Predictions of a model fitted to DFT for materials that may not exist

compound & symmetry & case & method & remark & result \\
\hline
LaZrPaO6 & P312 & - & ML-r2SCAN & without LO-TO splitting & top zone-centre optical mode 664 cm^-1 \\
Bi2CdSe2S2 & R-3m & (0001) surface & ML-r2SCAN+D4 & - & valence band maximum below the vacuum level 6.16 eV \\
MnFe3Si2Pd6 & P-3m1 & - & ML-r2SCAN & - & predicted E_gap 0.00 eV \\
Ag₂HgF₆(101) & Pnnm & - & ML-r2SCAN & - & surface energy σ 0.26 J/m^2 \\
Ca2GaO2N & Cmc21 & - & ML-r2SCAN & without LO-TO splitting & top zone-centre optical mode 689 cm^-1 \\
amorphous Sr55Ge45 oxynitride with 51% N & - & - & ML-r2SCAN+rVV10 & a learned potential made the glass & Young's modulus E 66 GPa \\
TaNbV₂Se₂ & Cm & - & ML-r2SCAN & - & predicted E_gap 0.00 eV \\
PbHfO3/PbZrO3 on SrSnO3(001) & - & - & an ML model of a dielectric-dependent hybrid with spin–orbit coupling & this method failed a lab check & CBO (PbZrO₃ − PbHfO₃) 0.05 eV \\
Ir₃Ni–a-ZrO₂ interface & - & - & ML-r2SCAN & a learned potential made the glass & rigid work of separation 1.95 J/m^2 \\
P6/mmm BaAg5(10-10) on P63/mmc YSF(10-10) & - & - & ML-r2SCAN+rVV10 with HSE06 band edges & this method failed a lab check & electron Schottky barrier 0.30 eV \\
BaRuWO6 & P-31c & O migration by the vacancy mechanism, charge: -2, path: the easiest & ML-r2SCAN on a learned potential's paths & - & E_mig 1.11 eV \\
InGaAs₂(110) contacted by Ti₂Pd₃ & - & - & ML-r2SCAN & - & energy per unit interface area 0.36 J/m^2 \\
LiSbSe₂ & Cc & - & ML-HSE06 & - & electronic contribution to the dielectric constant 10.3 \\
MgCaSn₂O₆ & Pmn2₁ & neutral missing Ca atom, calcium-rich environment & ML-r2SCAN & - & formation energy 10.62 eV \\
SrAg₂Ga₂ & I4/mmm & - & ML-r2SCAN & - & intraband plasma frequency 5.89 eV \\
BaIn₂P₄O₁₄ & Pnma & - & ML-G0W0 with spin-orbit coupling & - & predicted E_gap 7.53 eV \\
monolayer GeSe on CoSi2(111) & - & - & ML-r2SCAN+rVV10 with HSE06 band edges & this method failed a lab check & electron Schottky barrier 1.16 eV \\
LiSc2InS4 & R-3m & - & ML-r2SCAN+rVV10 & - & modulus of rigidity (G) 35.1 GPa \\
Pb₇BiTe₈ & Fm3̄m & - & ML-r2SCAN & - & modulus of rigidity (G) 19.6 GPa \\
C₂₂H₂₈Tl₂O₁₄ & P1̄ & - & ML-r2SCAN+rVV10 & - & modulus of rigidity (G) 7.4 GPa \\
C₁₀Ag₈PtN₆O₄S₂ & P1̄ & - & ML-r2SCAN+rVV10 & - & effective mass of electrons 1.71 m_e \\
InAs0.125P0.875/Al0.8125Ga0.1875As0.4375Sb0.5625 on InP(001) & - & - & ML-HSE06 with spin–orbit coupling & this method failed a lab check & CBO (Al₀.₈₁₂₅Ga₀.₁₈₇₅As₀.₄₃₇₅Sb₀.₅₆₂₅ − InAs₀.₁₂₅P₀.₈₇₅) 0.75 eV \\
CaHgCl₂ & R3̄m & 300 K & ML-r2SCAN+rVV10 & - & isotopically pure lattice thermal conductivity 1.28 W/m-K \\
TiW₃In & Pbam & - & ML-r2SCAN & - & modulus of rigidity (G) 92 GPa \\